Machine-learning estimates, not calculations

film of cubic TbHg(110) on cubic ZrW₂(110) by ML-predicted r2SCAN+rVV10 -> work of separation 3.41 J m-2
film of cubic Ti₃AlN(111) on cubic Au(111) by ML-predicted r2SCAN+rVV10 -> work of separation 3.91 J m-2
film of cubic Ag(111) on rhombohedral SrCN₂(011̄2) by ML-predicted r2SCAN+rVV10 (remark: this method failed a lab check: work of separation) -> work of separation 0.57 J m-2
film of tetragonal FePt(100) on cubic Nb₃Au(110) by ML-predicted r2SCAN+rVV10 -> work of separation 5.46 J m-2
film of cubic TiCoSb(110) on hexagonal SrCuAs(101̄0) by ML-predicted r2SCAN+rVV10 -> work of separation 1.46 J m-2
Pnma MoGe2(001) on F-43m CdTe(110) by ML-predicted r2SCAN+rVV10 (remark: this method failed a lab check: work of separation) -> work of separation 1.53 J m-2
film of cubic SmRh(100) on orthorhombic GeAsSe(001) by ML-predicted r2SCAN+rVV10 (remark: this method failed a lab check: work of separation) -> work of separation 2.23 J m-2
film of tetragonal In(001) on hexagonal Zr₃Al₃C₅(0001) by ML-predicted r2SCAN+rVV10 -> work of separation 1.63 J m-2
I4/mmm TiAl3(112) on Fm-3m Ag(111) by ML-predicted r2SCAN+rVV10 -> work of separation 2.28 J m-2
film of cubic TmTl(110) on orthorhombic P(010) by ML-predicted r2SCAN+rVV10 (remark: this method failed a lab check: work of separation) -> work of separation 1.56 J m-2
film of trigonal PdTe₂(0001) on tetragonal TaAs(001) by ML-predicted r2SCAN+rVV10 -> work of separation 2.41 J m-2
film of trigonal TiSe₂(0001) on hexagonal V₂AlC(0001) by ML-predicted r2SCAN+rVV10 -> work of separation 2.4 J m-2
film of rhombohedral LaCuO₃(101̄4) on orthorhombic LaGaO₃(100) by ML-predicted r2SCAN+rVV10 (remark: this method failed a lab check: work of separation) -> work of separation 2.71 J m-2
Pm-3m Ni3Si(111) on P63/mmc Mg(0001) by ML-predicted r2SCAN+rVV10 -> work of separation 2.64 J m-2
film of orthorhombic TiSi(210) on rhombohedral MgCN₂(011̄2) by ML-predicted r2SCAN+rVV10 (remark: this method failed a lab check: work of separation) -> work of separation 0.5 J m-2
film of rhombohedral Ti₈C₅(011̄2) on orthorhombic RuAs₂(101) by ML-predicted r2SCAN+rVV10 (remark: this method failed a lab check: work of separation) -> work of separation 3.42 J m-2